Formula; Symmetry; System; Theory; Remark; Result
Nb4SiB; P4/mcc; (110) surface; an ML model of the study of adsorption in HSE06 (starting from r²SCAN's structures); -; DFT-HSE06 adsorption energy of atomic oxygen -2.4 eV
IrPd6Ni; I4/mmm; -; ML-r2SCAN; -; ΔEf 0.0 eV atom⁻¹
Na5Tm4Si4S16F; No. 82; -; ML-HSE06; -; ion-clamped dielectric constant 4.7
Sr3ErNbZn3O10(0 1 0); No. 2; -; ML-r2SCAN; 4f levels left out; ionization potential (IP) 5.4 eV
Pd8AsTe2; No. 85; -; ML-r2SCAN; -; bulk modulus B0 133 GPa
CuFeO2(01-12); No. 166; -; an ML model of the study of adsorption in HSE06 (starting from r²SCAN's structures); -; DFT-HSE06 adsorption energy of atomic oxygen 3.0 eV
TiSi2(021) [Cmcm]/hexagonal MnTe(10-10) contact; -; -; ML-r²SCAN+rVV10 with HSE06 band edges; this method failed a lab check; n-type Schottky barrier 0.8 eV
amorphous zinc tungsten hafnium oxide (Zn0.53W0.24Hf0.23O1.71); -; -; ML-r²SCAN+rVV10; a learned potential made the glass; elastic modulus (E) 78 GPa
Ga0.9375Al0.0625As–GaSb0.4375As0.5625 heterointerface, (110) orientation, at the in-plane lattice constant of GaSb; -; -; ML-HSE06 with spin–orbit coupling; this method failed a lab check; ΔEc (GaAs0.5625Sb0.4375 relative to Al0.0625Ga0.9375As) 0.3 eV
BaYAgTe3; Pnma; -; ML-r²SCAN+rVV10; -; predicted energy gap 1.1 eV
Zr2IrN2; I4/mmm; (110) surface; ML-r2SCAN; -; WF 3.3 eV
Y8Ge3PS4; P63/mmc; -; ML-r2SCAN; -; ΔEf -1.8 eV atom⁻¹
ordered Ba0.4Ca0.6TaAsO6; No. 2; at T = 300 K; ML-r2SCAN; -; isotope-pure lattice thermal conductivity (LTC) 1.9 W/(m K)
Sn4InN(0 1 0); No. 63; -; ML-r2SCAN; -; WF 4.2 eV
tetragonal MgF2(110) on tetragonal CsN3(110); -; -; ML-r²SCAN+rVV10; this method failed a lab check; ideal work of separation (W_sep) 0.3 J m⁻²
GaP–AlSb0.5625As0.4375 heterointerface, (001) orientation, at the in-plane lattice constant of GaAs; -; -; ML-HSE06 with spin–orbit coupling; this method failed a lab check; ΔEv (GaP relative to AlAs0.4375Sb0.5625) -0.6 eV
a-Te-Sb-Si-Se (19 at.% Sb, 12 at.% Si and 3 at.% Se, balance Te); -; -; ML-r²SCAN+rVV10; a learned potential made the glass; ρ 5.3 g/cm3
Na7O2(PO4); No. 194; -; ML-r2SCAN; -; electron effective mass m* 0.5 m₀
Ti4CdTe6Pd3S4; P4mm; (102) surface; ML-r²SCAN+rVV10; -; WF 4.9 eV
Pt on top of SiGe(001); -; -; ML-r2SCAN; -; specific interface energy γi -3.4 J m⁻²
C12H12BrIO2; No. 2; -; ML-r²SCAN+rVV10; -; predicted energy gap 3.2 eV
HfCoRuSn; F-43m; (331) surface; ML-r2SCAN; -; WF 4.0 eV
AgTiO(AsO4); No. 15; yttrium-for-silver substitution; ML-r²SCAN with HSE06 band edges; further charges may be stable; (+/0) defect level above the top of the valence band 2.9 eV
amorphous Y38Si35Al27 oxide; -; -; ML-r2SCAN; a learned potential made the glass; static relative permittivity εr 10
ordered Ba0.5Ca0.5Ta2O4; No. 57; at T = 300 K; ML-r2SCAN; -; isotope-pure lattice thermal conductivity (LTC) 13 W/(m K)
YSc5In2; Imm2; neutral In vacancy, In-rich; ML-r2SCAN; -; formation energy E_f 3.1 eV
SrAl2O4; Pbcn; O vacancy; ML-DD-RSH-CAM; further charges may be stable; (0/−) defect level above the top of the valence band 7.7 eV
double-layer Li2Ti(OH)6; -; -; ML-r²SCAN+rVV10; this method failed a lab check; work of adhesion (Wad) 0.53 J m⁻²
Y3GaTi2(0 1 0); No. 71; -; ML-r2SCAN; -; WF 3.3 eV
YScSe3; No. 161; -; ML-r²SCAN+rVV10; -; ΔEf -2.1 eV atom⁻¹
a-Y-P-O (cation ratio Y:P = 90:10); -; -; ML-r²SCAN with HSE06's shift; "a learned potential made the glass; this method failed a lab check"; predicted E_Tauc 5.3 eV
ordered Al0.5Ga1.5Zn3Co2Au; No. 8; -; ML-r2SCAN; -; ΔEf -0.1 eV atom⁻¹